Machine-learning estimates, not calculations

| crystal | theory | remark | work of separation W_sep [J/m2] |
|---|---|---|---|
| Pt(001)/B-ended Mo2B(001) stack | ML-estimated r²SCAN+rVV10 | this method has passed no lab check, and failed one on pairs that react | 4.97 |
| LaRu2(100)/TbZn(100) | ML-estimated r²SCAN+rVV10 | - | 3.56 |
| BaI2(001)/BaF2(111) | ML-estimated r²SCAN+rVV10 | - | 0.35 |
| Im-3m Cr(110) on I4/mmm ZrAl3(101) | ML-estimated r²SCAN+rVV10 | - | 3.29 |
| SrAgP(10-14)/SnSe(100) [Pnma] | ML-estimated r²SCAN+rVV10 | - | 0.73 |
| Fm-3m NbC(100) on P21/m Ir4Si5(001) | ML-estimated r²SCAN+rVV10 | - | 2.54 |
| Rh(001)/MgF2(101) stack | ML-estimated r²SCAN+rVV10 | this method failed a lab check: a work of adhesion's change between two substrates | 0.75 |
| ZrGe(010)/PtSi(011) | ML-estimated r²SCAN+rVV10 | - | 2.8 |
| In(110)/Ba3GeO(010) | ML-estimated r²SCAN+rVV10 | this method failed a lab check: work of separation | 0.99 |
| Ta4N5(100)/Ti(10-10) | ML-estimated r²SCAN+rVV10 | - | 4.67 |
| NaYS2(0001)/CaMg2Bi2(0001) | ML-estimated r²SCAN+rVV10 | - | 0.52 |
| V2AlC(0001)/VB2(10-12) | ML-estimated r²SCAN+rVV10 | - | 4.83 |